Predictions of a model fitted to DFT for real and hypothetical materials (not simulated directly)

ML-r²SCAN run on ordered Ba₀.₅Sr₀.₅F₂ in #141 finished: static dielectric constant κ = 7.2
ML-r2SCAN+rVV10 and HSE06 run on Sn₂Cu(OH)₄F₂ in #99 finished: static dielectric constant κ = 11.6
ML-r2SCAN+U and PBEsol+U run on ordered PbZr₀.₅Ti₀.₅O₃ in #107 finished: static dielectric constant κ = 110
ML-r²SCAN run on CdFe₂F₈ in #15 finished: static dielectric constant κ = 7.7